Task: estimate the ML-r2SCAN with HSE06 band edges result for CrP2 on AlN(000-1) (remark: this method failed a lab check).
Answer: Schottky barrier height for electrons 2.45 eV

Task: estimate the ML-r2SCAN with HSE06 band edges result for a film of Nb5Sb4 on CdSe(0001) (remark: this method failed a lab check).
Answer: Schottky barrier height for electrons -0.18 eV

Q: What does ML-r2SCAN with HSE06 band edges give for a film of PtGa2 on Si(110), with Ti segregated at the interface (remark: this method failed a lab check)?
A: The Schottky barrier height for electrons is 0.58 eV.

Task: estimate the ML-r2SCAN with HSE06 band edges result for a film of CuS on Ge(111) (remark: this method failed a lab check).
Answer: Schottky barrier height for electrons 0.47 eV

Q: What does ML-r2SCAN with HSE06 band edges give for a film of TaSn2 on Ge(110) (remark: this method failed a lab check)?
A: The Schottky barrier height for electrons is 0.64 eV.

Task: estimate the ML-r2SCAN with HSE06 band edges result for a film of Ti4P3 on c-BN(001) (remark: this method failed a lab check).
Answer: Schottky barrier height for electrons 3.40 eV

Q: What does ML-r2SCAN with HSE06 band edges give for ScRh3 on BP(001) (remark: this method failed a lab check)?
A: The Schottky barrier height for electrons is 1.09 eV.

Q: What does ML-r2SCAN with HSE06 band edges give for a film of Ti3Ir on GaAs(110) (remark: this method failed a lab check)?
A: The Schottky barrier height for electrons is 0.47 eV.